{"formula": "Ba2GeO3", "sg": "P2_13, no. 198", "xc": "ML-DFT-HSE06", "predicted bandgap energy [eV]": 3.6}
{"formula": "Y2Ru", "sg": "I4/mmm", "xc": "ML-DFT-r2SCAN", "ρ(300 K) [μΩ-cm]": 23}
{"formula": "alpha-Ge3N4", "case": "substitutional Al on the Ge site", "xc": "an ML model of the study of a defect (r2SCAN, against HSE06's band edges, with one trapped carrier's self-interaction removed)", "remark": "further charges may be stable", "defect formation energy at mid-gap under the most favorable growth conditions [eV]": 0.6}
{"formula": "In0.0625Al0.4375Ga0.5As/In0.9375Ga0.0625P heterojunction, (001) orientation, at the in-plane lattice constant of Si0.75Ge0.25", "xc": "ML-HSE06 with spin–orbit coupling", "remark": "this method failed a lab check", "valence band step from In0.9375Ga0.0625P to In0.0625Al0.4375Ga0.5As [eV]": 0.1}
{"formula": "In0.5Ga0.5As/Al0.3125Ga0.6875As heterojunction, (001) orientation, at the in-plane lattice constant of InP", "xc": "ML-HSE06 with spin–orbit coupling", "remark": "this method failed a lab check", "conduction band step from In0.5Ga0.5As to Al0.3125Ga0.6875As [eV]": 0.5}
{"formula": "Ho5BeS4(100) surface", "sg": "P4_222, no. 93", "xc": "ML-r2SCAN+rVV10", "surface energy γ [J/m²]": 1.1}
{"formula": "K10Ge5Te9Se6", "sg": "Cmc21", "xc": "ML-DFT-r2SCAN", "effective mass of electrons [m_0]": 0.7}
{"formula": "SrLaH2Cl3O8", "sg": "P3m1, no. 156", "xc": "ML-DFT-r2SCAN", "effective hole mass [m_0]": 5}